Machine-learning estimates, not calculations

We ran ML-estimated r2SCAN+rVV10 on I4/mcm TiSb2(110) on Fm-3m YSe(100) and found that its work of separation is 1.29 J/m².

When P63/mmc VP(10-10) on I4/mmm TiAl3(001) is calculated with ML-estimated r2SCAN+rVV10, the work of separation is 3.22 J/m².

We ran ML-estimated r2SCAN+rVV10 on Al3Sc(111) on SiO2(0001) (quartz structure) (remark: this method failed a lab check: a work of adhesion's change between two substrates) and found that its work of separation is 0.3 J/m².

We ran ML-estimated r2SCAN+rVV10 on a hexagonal Zr (10-10)/hexagonal C (0001) stack and found that its work of separation is 1.06 J/m².

We ran ML-estimated r2SCAN+rVV10 on an orthorhombic CaAg (001)/orthorhombic SiS<sub>2</sub> (010) stack (remark: this method failed a lab check: work of separation) and found that its work of separation is 0.4 J/m².

When a rhombohedral NaTmS<sub>2</sub> (10-14)/monoclinic Y<sub>2</sub>Si<sub>2</sub>O<sub>7</sub> (110) stack is calculated with ML-estimated r2SCAN+rVV10, the work of separation is 0.92 J/m².

When a perovskite NdRhO<sub>3</sub> (001)/trigonal La<sub>2</sub>O<sub>2</sub>S (01-11) stack is calculated with ML-estimated r2SCAN+rVV10, the work of separation is 1.32 J/m².

We ran ML-estimated r2SCAN+rVV10 on an α-Ti<sub>3</sub>AlC<sub>2</sub> (0001)/cubic DyH<sub>2</sub> (111) stack and found that its work of separation is 2.38 J/m².

We ran ML-estimated r2SCAN+rVV10 on a fcc Pt (110)/orthorhombic Ca<sub>2</sub>Ge (001) stack (remark: this method failed a lab check: work of separation) and found that its work of separation is 3.63 J/m².

We ran ML-estimated r2SCAN+rVV10 on a delafossite PtCoO<sub>2</sub> (0001)/1T-PtTe<sub>2</sub> (0001) stack and found that its work of separation is 2.91 J/m².

We ran ML-estimated r2SCAN+rVV10 on a cubic CuBr (100)/cubic AgCl (110) stack and found that its work of separation is 0.57 J/m².

When a fcc Cu (110)/L12 CuAu<sub>3</sub> (100) stack is calculated with ML-estimated r2SCAN+rVV10, the work of separation is 3.19 J/m².

When P63/mmc Pr(0001) on P213 CoSi(111) is calculated with ML-estimated r2SCAN+rVV10, the work of separation is 3.83 J/m².

We ran ML-estimated r2SCAN+rVV10 on an orthorhombic Ca<sub>2</sub>Si (011)/pyrochlore Ca<sub>2</sub>Nb<sub>2</sub>O<sub>7</sub> (110) stack and found that its work of separation is 1.24 J/m².

When an orthorhombic Ti<sub>6</sub>Ge<sub>5</sub> (010)/orthorhombic SiS<sub>2</sub> (010) stack is calculated with ML-estimated r2SCAN+rVV10 (remark: this method failed a lab check: work of separation), the work of separation is 0.44 J/m².

We ran ML-estimated r2SCAN+rVV10 on an Ir (111) coating on V-ended V<sub>3</sub>Si (111) (A15 structure) (remark: this method has passed no lab check, and failed one on pairs that react) and found that its work of separation is 5.44 J/m².